Estimates, from a fitted model

By comparison, the ML-estimated modulus of compression of Lu0.8Nd0.2PO4 is 142 GPa.

Typical ML-estimated volume per atom of Sr4.95Na0.05B10Rh14: 13.9 Å³